Machine-learning estimates, not calculations

According to ML-estimated r2SCAN+rVV10, Pt$_{2}$B(0001) [P6$_{3}$/mmc]/Cs$_{2}$TeBr$_{6}$(111) [Fm$\bar{3}$m] (remark: this method failed a lab check: work of separation) has a work per unit area to separate the interface into two free surfaces of 0.6 J m⁻².
According to ML-estimated r2SCAN+rVV10, TaIrTe$_{4}$(001) [Pmn2$_{1}$]/TiTe$_{2}$(0001) [P$\bar{3}$m1] has a work per unit area to separate the interface into two free surfaces of 0.31 J m⁻².